Values estimated by a neural network.

Q: What does ML-r2SCAN give for the (211) surface of zirconium niobium selenide Zr$_2$NbSe$_2$ [P4/mbm]?
A: The adsorption energy of F by r2SCAN is -2.7 eV.

Q: What does ML-r2SCAN give for amorphous Si51La33Al16 oxide (remark: a learned potential made the glass)?
A: The formation energy is -3.2 eV/atom.

Q: What does ML-HSE06 give for Cs2Ti2CdS6 [C2/m]?
A: The predicted band gap is 1.8 eV.

Q: What does ML-r2SCAN give for a single ruthenium impurity atom in zirconium [Im$\bar{3}$m]?
A: The heat of solution from its element is -0.2 eV.